A fitted model's guesses (not first-principles results)

ML-r2SCAN+rVV10 gives I4/mcm Ta2Si(101) on P63mc ZnS(10-10) (remark: this method failed a lab check) a work of separation of 1.84 J/m². ML-DFT-r2SCAN gives C3 Cr4 Nb2 (Pnma) a resistivity ρ at 300 K of 97 μΩ cm. ML-DFT-r2SCAN gives the (022̄1) surface plane of Co3 Fe1 Zn2 (R3̄m) a surface energy γ of 2.02 J/m². ML-HSE06 + spin-orbit coupling gives the SiGe (Ge fraction 0.96875)/SiGe (Ge fraction 0.3125) interface on Ge(110) (remark: this method failed a lab check) a band offset CBM(second layer) − CBM(first layer) of -0.25 eV. ML-r2SCAN+rVV10 with HSE06 band edges predicts that ZnS(100) (F4̄3m) grown on HgF₂(100) (Fm3̄m) has a band offset VBM(film) − VBM(substrate) of 1.53 eV. ML-r2SCAN+U predicts that the manganese–hafnium anti-site defect pair in Hf1 Mn1 O8 Sr4 (Cmmm) (charge: 0) has a site-exchange energy for two neighboring atoms of 0.73 eV. ML-DFT-r2SCAN gives Mg1 Na2 Se4 Y1 (P2/m) a rigidity modulus of 21.7 GPa. ML-r2SCAN+rVV10 predicts that Ag1 S1 Sb1 (Pnma) has a formation energy from the elements of -0.10 eV atom⁻¹. ML-DFT-r2SCAN gives the (116) surface of Y2Mg4ZrZn4Cr (I4mm) a surface energy γ of 1.20 J/m². ML-r2SCAN with hybrid band edges gives amorphous Hf0.8Si0.2O2 on InP (remark: a learned potential made the glass; this method failed a lab check) a conduction band offset (insulator minus the semiconductor) of 2.96 eV. ML-DFT-r2SCAN predicts that amorphous SiO₂/HfO₂ with a mixed-oxide dipole layer (75% Lu, 25% Mg) (remark: a learned potential made the glass; this method failed a lab check; the HfO2 is largely crystalline) has a threshold voltage shift of -0.264 V. ML-r2SCAN with HSE06 band edges gives Li_Mg in Cu2 Ge1 Mg1 Se4 (Pmn2₁) (remark: further charges may be stable) a (0/-1) acceptor level above the valence band of 0.06 eV.